Crystal; Theory; Remark; Work of separation W_sep [J m-2]
Cu(111)–SrHfO3(001) (orthorhombic perovskite type) interface; ML-r²SCAN+rVV10; this method failed a lab check; 1.16
Sb(0001)–RuO2(101) (rutile type) interface; ML-r²SCAN+rVV10; this method failed a lab check; 0.79
Au(001)–V2O5(001) (shcherbinaite type) interface; ML-r²SCAN+rVV10; this method failed a lab check; 0.56
Cu(001)–VN(110) (rock salt type) interface; ML-r²SCAN+rVV10; this method failed a lab check; 2.84